Cr3Mn8Ta [P3m1] was studied in ML-DFT-r2SCAN, where its cohesive energy equals 3.58 eV/atom. Within ML-DFT-r2SCAN, Ga$_{2}$Au$_{4}$Sr [I4/mmm, no. 139] is found to have a cohesive energy of 3.43 eV/atom. Within ML-r2SCAN+rVV10, La$_{6}$As$_{2}$Sn$_{3}$Te [C2/m, no. 12] is found to have a cohesive energy of 5.06 eV/atom. Within ML-DFT-r2SCAN, Ni$_{9}$Cu$_{12}$ZnMg$_{8}$ [P4/mmm, no. 123] is found to have a cohesive energy of 3.54 eV/atom. Ga$_{4}$RuCo$_{2}$ [I4/mmm, no. 139] was studied in ML-DFT-r2SCAN, where its cohesive energy equals 4.04 eV/atom. Within ML-DFT-r2SCAN, Tb$_{2}$Lu$_{4}$Sb$_{12}$MoRu$_{5}$ [R3m, no. 160] is found to have a cohesive energy of 4.58 eV/atom. Within ML-DFT-r2SCAN, Pt$_{2}$Cu$_{2}$Zn$_{6}$SrBa [Cmcm, no. 63] is found to have a cohesive energy of 3.05 eV/atom. InFeTa [Imma, no. 74] was studied in ML-DFT-r2SCAN, where its cohesive energy equals 4.91 eV/atom. GaAl$_{4}$SbSeS [Cmc2$_{1}$, no. 36] was studied in ML-DFT-r2SCAN, where its cohesive energy equals 3.67 eV/atom. Within ML-DFT-r2SCAN, Rh$_{4}$Pt$_{8}$Sc$_{2}$Sr$_{2}$Rb [Amm2, no. 38] is found to have a cohesive energy of 5.42 eV/atom. Within ML-DFT-r2SCAN, La$_{2}$BO$_{4}$ [I4/mmm, no. 139] is found to have a cohesive energy of 6.81 eV/atom. V2Ni8Pt [C2/m] was studied in ML-DFT-r2SCAN, where its cohesive energy equals 4.91 eV/atom. Within ML-DFT-r2SCAN, Hf5Ca6La [Immm] is found to have a cohesive energy of 3.78 eV/atom. Within ML-DFT-r2SCAN, GaBa$_{5}$Si$_{2}$ [Pca2$_{1}$, no. 29] is found to have a cohesive energy of 3.20 eV/atom. Within ML-DFT-r2SCAN, AuCrLa$_{2}$C [P4/mmm, no. 123] is found to have a cohesive energy of 4.93 eV/atom. Within ML-DFT-r2SCAN, ScCuO$_{2}$F [Ima2, no. 46] is found to have a cohesive energy of 5.56 eV/atom. Within ML-DFT-r2SCAN, W$_{3}$Co$_{3}$Zn$_{4}$ [P$\bar{3}$m1, no. 164] is found to have a cohesive energy of 4.30 eV/atom. SrCaTeSe [P4/mmm, no. 123] was studied in ML-r2SCAN+rVV10, where its cohesive energy equals 4.47 eV/atom. Within ML-DFT-r2SCAN, Ru$_{6}$WSc$_{5}$ [Cmmm, no. 65] is found to have a cohesive energy of 6.04 eV/atom. Within ML-DFT-r2SCAN, Al$_{2}$Rh$_{2}$La [P4/nmm, no. 129] is found to have a cohesive energy of 5.38 eV/atom. Y$_{4}$O$_{4}$ICl$_{3}$ [Ibam, no. 72] was studied in ML-r2SCAN+rVV10, where its cohesive energy equals 6.28 eV/atom. Within ML-DFT-r2SCAN, Sn$_{9}$O$_{17}$ [P$\bar{1}$, no. 2] is found to have a cohesive energy of 4.76 eV/atom. Within ML-r2SCAN+rVV10, MgInTeSe [Cc] is found to have a cohesive energy of 3.20 eV/atom. Th8Zr4ZnFe2Pd3 [P4/mmm] was studied in ML-DFT-r2SCAN, where its cohesive energy equals 5.44 eV/atom.